ML estimates (not calculations):

Im-3m Cr(110) on R-3m LiPb(01-12) by ML-r²SCAN+rVV10 -> contact potential 0.92 eV
P6/mmm La10Si8O3(10-10) on Cmcm Ho3Al2Si4(010) by ML-r²SCAN+rVV10 -> contact potential -1.36 eV
Fm-3m YB12(110) on Fd-3m LiGa(100) by ML-r²SCAN+rVV10 -> contact potential 1.39 eV
tetragonal Ir₃Si(001)/rhombohedral NiS(11-20) junction by ML-r²SCAN+rVV10 -> contact potential -0.33 eV
body-centered cubic W(110)/cubic YZn(110) junction by ML-r²SCAN+rVV10 -> contact potential 1.21 eV
cubic Laves phase NdMg₂(111)/cubic Ti₂C(100) junction by ML-r²SCAN+rVV10 -> contact potential -0.51 eV
cubic ThN(100)/A15 Cr₃Si(100) junction, fit 2 by ML-r²SCAN+rVV10 -> contact potential -1.78 eV
cubic Nb₃Pt(110)/hexagonal Pt₂B(0001) junction, fit 2 by ML-r²SCAN+rVV10 -> contact potential -1.33 eV
hexagonal ZrNi₃(0001)/cubic LaPt₂(111) junction by ML-r²SCAN+rVV10 -> contact potential 0.97 eV
tetragonal Mo₅Ge₃(101)/MAX-phase Ti₂GaN(0001) junction by ML-r²SCAN+rVV10 -> contact potential -0.41 eV
Fm-3m ZrB12(110) on P63/mcm Nb5N6(0001), fit 4 by ML-r²SCAN+rVV10 -> contact potential 1.55 eV
body-centered cubic Na(110)/orthorhombic BaPd(010) junction, fit 2 by ML-r²SCAN+rVV10 -> contact potential 0.79 eV
orthorhombic SrSn(010)/orthorhombic HfTe₅(010) junction by ML-r²SCAN+rVV10 -> contact potential -2.50 eV
hexagonal Y₅Ge₃(0001)/cubic LuMg(110) junction by ML-r²SCAN+rVV10 -> contact potential -0.80 eV
I4/mmm WSi2(001) on Fm-3m NdSb(100) by ML-r²SCAN+rVV10 -> contact potential 0.57 eV
tetragonal Mo₅Si₃(101)/hexagonal Ru(0001) junction by ML-r²SCAN+rVV10 -> contact potential -0.66 eV